Approximate values: calculated results with some random noise added.

Evaluating the (0/2-) CTL above the VBM for the complex formed by the Al vacancy and N substituting for O in theta-alumina (remark: N_O–v_Al can rearrange into a lower defect) with approximate r2SCAN gives about 1.99 eV.
For the energy of the lowest-lying structure found with net charge +2 and pair distance 4.2 Å, referenced to the closest pair for the complex formed by Zr substituting for Sc and F substituting for O in C-type scandium oxide, the approximate r2SCAN value is -0.52 eV.
In the approximate r²SCAN (VASP, relaxed, spin orbit: False) description of In for Si in plane 3 (site 2, with 3 Ge and 1 Si as neighbours) at a contact of amorphous Ni0.50(Si,Ge)0.50 on Si0.5Ge0.5, sample 4, the electron Schottky barrier shift Δφ_Bn is 0.25 eV.
In the case of Hf diffusing interstitially in hexagonal lanthanum oxide (net charge +4), the upper-bound estimate of the three-dimensional migration energy barrier from approximate r2SCAN is 2.7 eV.
For ZnPS3/arsenene bilayer, approximate r²SCAN+rVV10 with HSE06 band edges gives the conduction band offset ΔE_c (positive if lower in arsenene) as about 0.22 eV.
Question: For hexagonal silicon nitride (10-10) deposited on monoclinic hafnium triselenide (101), what is the conduction band offset ΔE_c (positive if lower in HfSe3) in approximate r²SCAN+rVV10 with HSE06 band edges? Answer: 3.9 eV.
In approximate r2SCAN, the highest saddle-point energy for solute jumps associated with As migration by the vacancy mechanism in ZnTe (F-43m, zinc-blende, on Te's site, paired with a vacancy of Te, charge -1) is 2.26 eV.
According to approximate HSE06+SOC, the impurity segregation energy from the bulk for Sb for Si in plane 3 (site 1, with 4 Si as neighbours) at a contact of amorphous Ti0.33Si0.67 on Si, sample 4 equals -0.66 eV.
System: the complex formed by Li substituting for Be and Li substituting for Be in wurtzite beryllium oxide (P6_3mc); functional: approximate r2SCAN; (-/2-) CTL above the VBM: 1.1 eV.
For a film of hexagonal thulium(10-10) on wurtz-stannite Cu2CdSiSe4(110) (remark: this method failed a lab check: a barrier's change between two metals on one substrate; 4f levels left out), approximate r²SCAN+rVV10 with HSE06 band edges gives the hole Schottky barrier as 1.7 eV.
When Ti migration by the interstitial mechanism in ZnTe (F-43m, zinc-blende, charge +2, unpaired electrons: 2) is treated with approximate r2SCAN, the barrier to long-range migration in three dimensions is about 1.28 eV.
The approximate HSE06 number for the binding energy of the complex (> 0 is attractive) for (Sc_Hf–Ti_Hf) (q = -3) from Sc_Hf (q = -1) + Ti_Hf (q = -2) of the complex formed by Ti substituting for Hf and Sc substituting for Hf in polar orthorhombic hafnium oxide (Pca2_1) is -0.13 eV.
With the approximate HSE06 functional, the ΔE_m for migration in the (0 0 1) plane for Ag diffusing interstitially in hexagonal lanthanum oxide (singly positive) works out to about 0.84 eV.
In this work, the energy of the lowest-lying structure found with net charge -1 and pair distance 4.6 Å, referenced to the closest pair for the complex formed by Re substituting for W and C substituting for S in 2H-tungsten disulfide (P6_3/mmc) at the approximate r2SCAN level is about 0.77 eV.
As for tin diselenide/HfSSe bilayer, the conduction band offset ΔE_c (positive if lower in HfSSe) with approximate r²SCAN+rVV10 with HSE06 band edges comes out at about -0.6 eV.
Approximate r²SCAN+rVV10 with HSE06 band edges valence band offset ΔE_v (positive if lower in HfNI) for hafnium nitride iodide/MoxW1−xSe2 (x = 0.5) bilayer (remark: this method failed a lab check: barrier for holes): about -0.12 eV.
